Estimates for ideal, clean interfaces

With estimated r2SCAN+rVV10, we obtain for the bcc Ra(110)/tetragonal Ba3SiO5(112) interface (remark: this method failed a lab check: work of separation) an interface separation energy of 0.58 J m⁻².
With estimated r2SCAN+rVV10, we obtain for the SnSe(010) [Cmcm]/tetragonal PbClF(001) interface an interface separation energy of 0.33 J m⁻².
Calculations on Os(0001) bonded to Sn-terminated 211 MAX-structured Zr2SnC(0001) with estimated r2SCAN+rVV10 (remark: this method has passed no lab check, and failed one on pairs that react) yield a work of interfacial separation per unit area of 3.82 J m⁻².
With estimated r2SCAN+rVV10, we obtain for the cubic PdCu3(110)/tetragonal TiAl(101) interface an interface separation energy of 3.87 J m⁻².
Calculations on the tetragonal K2MgH4(001)/hexagonal MnTe(10-10) interface with estimated r2SCAN+rVV10 yield an interface separation energy of 0.29 J m⁻².
Calculations on the orthorhombic TiSi(210)/tetragonal Mo5Si3(100) interface with estimated r2SCAN+rVV10 yield an interface separation energy of 3.92 J m⁻².
With estimated r2SCAN+rVV10, we obtain for the hexagonal MgB2(10-11)/cubic Mg3NF3(100) interface (remark: this method failed a lab check: work of separation) an interface separation energy of 1.01 J m⁻².
With estimated r2SCAN+rVV10, we obtain for the hexagonal LaGa2(10-12)/tetragonal Sn(110) interface an interface separation energy of 1.94 J m⁻².
With estimated r2SCAN+rVV10, we obtain for the bcc Na(110)/cubic ScB12(110) interface an interface separation energy of 1.68 J m⁻².
Calculations on P4/mmm TaRu(110) on I4/mcm Ir3Si(110) with estimated r2SCAN+rVV10 yield an interface separation energy of 6.65 J m⁻².
With estimated r2SCAN+rVV10, we obtain for the cubic Cs2TeBr6(111)/orthorhombic La3TaO7(110) interface an interface separation energy of 0.44 J m⁻².
With estimated r2SCAN+rVV10, we obtain for I23 Bi12GeO20(110) on Fm-3m RbI(110) an interface separation energy of 0.54 J m⁻².